Learned estimates of DFT results for known or invented materials

With ML-DFT (r2SCAN), we obtain for the (114) surface of LiMo3Os4 (I41/amd) a γ_surf of 2.7 J m-2. With ML-DFT (PBEsol), we obtain for SrLa2Si6ON10 (#100) a high-frequency dielectric constant ε∞ of 5.0. Calculations on the cubic SrTiO3 (110)/β-ThCl4 (100) interface with ML-r2SCAN+rVV10 with HSE06 band edges yield a valence-band offset (SrTiO3 minus ThCl4) of 0.3 eV. Calculations on a Li_Mg center in MgCdTe2 (#31) (in the growth that favours it most) with ML-r2SCAN+rVV10 with HSE06 band edges (remark: further charges may be stable) yield a formation energy for EF in the middle of the band gap of 0.1 eV. With ML-DFT (r2SCAN), we obtain for Ca2BiInO6 (#14) (remark: without LO-TO splitting) a highest-frequency Γ mode without LO–TO splitting of 650 cm^-1. With ML-DFT (r2SCAN), we obtain for Ba2CaCoO6 (#225) an estimated band gap of 0.3 eV. Calculations on K2CeYSe4 (#10) with ML-r2SCAN+rVV10 yield a hole effective mass of 34 mₑ. With ML-hybrid DFT (HSE06), we obtain for the (110) YRuF6 surface (#225) (from the bulk band edges) an E_vac − E_VBM of 7.6 eV.